Estimates, from a fitted model

Columns: ML-estimated thermal conductivity [W/(cm K)]; ML-estimated θ_D [K]; ML-estimated shear modulus G [GPa]
CsTaNb2O8 = 0.0164 345 49
La2O4Sr = 0.0191 364 48
PdK₂C₆Cl₁₂ = 0.0094 153 4.1
Cu₃NbS₂.₂₉Se₁.₇₁ = 0.0285 271 26
AgCr₃BaS₆ (Pnma) = 0.0109 276 34
TiTe3 = 0.067 186 19
Ca₀.₈Sr₀.₂F₂ = 0.0426 468 40
Ba3Er3Sb4 = 0.0191 186 26
TiCd2P12 = 0.0281 376 35
Rb7Fe4Te8 = 0.0110 136 7.7
Mo₂KYO₈ = 0.0306 321 26
Nb3S2 (Aem2) = 0.0420 365 71
Sb₈MoCl₄O₁₂ = 0.0137 232 19
MoRuLi₂O₆ (R3) = 0.0283 411 38
RuIrSr₂O₆ = 0.0310 352 52
VCoAl = 0.141 516 80